# Values estimated by a neural network for materials that may not exist

ML-DFT-r2SCAN run on Ca2MgAl2 (Immm) finished: resistivity–mean free path product along the worst axis = 27.3 ×10⁻¹⁶ Ω m²
ML-DFT-r2SCAN run on hexagonal TlTi₃N₂ (#194) finished: resistivity–mean free path product along the worst axis = 18.7 ×10⁻¹⁶ Ω m²
ML-DFT-r2SCAN run on tetragonal AuSn₂ (#140) finished: resistivity–mean free path product along the worst axis = 12.7 ×10⁻¹⁶ Ω m²
ML-DFT-r2SCAN run on monoclinic YMg₃Zn (#11) finished: resistivity–mean free path product along the worst axis = 25.7 ×10⁻¹⁶ Ω m²
ML-DFT-r2SCAN run on orthorhombic LaNi₂Cu₁₀ (#69) finished: resistivity–mean free path product along the worst axis = 17.5 ×10⁻¹⁶ Ω m²
ML-DFT-r2SCAN run on Fe8Ti (I4/mmm) finished: resistivity–mean free path product along the worst axis = 11.3 ×10⁻¹⁶ Ω m²
ML-DFT-r2SCAN run on tetragonal YLi₂RhC (#123) finished: resistivity–mean free path product along the worst axis = 33.9 ×10⁻¹⁶ Ω m²
ML-DFT-r2SCAN run on tetragonal TlMgPdO₆ (#102) finished: resistivity–mean free path product along the worst axis = 113 ×10⁻¹⁶ Ω m²
ML-DFT-r2SCAN run on hexagonal Ca₇Mg₈Zr₇PdN (#189) finished: resistivity–mean free path product along the worst axis = 59 ×10⁻¹⁶ Ω m²
ML-DFT-r2SCAN run on La3Rh4Ti2Sn2 (Immm) finished: resistivity–mean free path product along the worst axis = 46.5 ×10⁻¹⁶ Ω m²
ML-DFT-r2SCAN run on rhombohedral Ba₂Si₃Ag (#166) finished: resistivity–mean free path product along the worst axis = 142 ×10⁻¹⁶ Ω m²
ML-DFT-r2SCAN run on tetragonal Pt₄Zn₃Sn (#139) finished: resistivity–mean free path product along the worst axis = 17.8 ×10⁻¹⁶ Ω m²
ML-DFT-r2SCAN run on orthorhombic Zn₅PtAu₅S (#69) finished: resistivity–mean free path product along the worst axis = 22.1 ×10⁻¹⁶ Ω m²
ML-r2SCAN+rVV10 run on RhNiBi6 (C2/m) finished: resistivity–mean free path product along the worst axis = 33.3 ×10⁻¹⁶ Ω m²
ML-DFT-r2SCAN run on orthorhombic YAgAs₂ (#62) finished: resistivity–mean free path product along the worst axis = 304 ×10⁻¹⁶ Ω m²
ML-DFT-r2SCAN run on monoclinic Ba₃ZrIn₄ (#3) finished: resistivity–mean free path product along the worst axis = 90 ×10⁻¹⁶ Ω m²
ML-DFT-r2SCAN run on monoclinic Ti₉Nb₅In₈NO₆ (#8) finished: resistivity–mean free path product along the worst axis = 87 ×10⁻¹⁶ Ω m²
ML-DFT-r2SCAN run on TiZrNiIn (P4mm) finished: resistivity–mean free path product along the worst axis = 28.6 ×10⁻¹⁶ Ω m²
ML-DFT-r2SCAN run on Sr5Co2Ag4Sb2Pd4 (P-62m) finished: resistivity–mean free path product along the worst axis = 79 ×10⁻¹⁶ Ω m²
ML-DFT-r2SCAN run on tetragonal ScTiRh₂ (#123) finished: resistivity–mean free path product along the worst axis = 12.7 ×10⁻¹⁶ Ω m²
ML-DFT-r2SCAN run on Ba4Zn16PdPt3 (Amm2) finished: resistivity–mean free path product along the worst axis = 32.1 ×10⁻¹⁶ Ω m²
ML-DFT-r2SCAN run on orthorhombic Ca₃PdGe₃ (#63) finished: resistivity–mean free path product along the worst axis = 83 ×10⁻¹⁶ Ω m²
ML-DFT-r2SCAN run on orthorhombic ScCo₆Al₅ (#65) finished: resistivity–mean free path product along the worst axis = 36.4 ×10⁻¹⁶ Ω m²
ML-DFT-r2SCAN run on orthorhombic La₂Mg₁₀Zn₂Hg₃Au₆ (#47) finished: resistivity–mean free path product along the worst axis = 28.7 ×10⁻¹⁶ Ω m²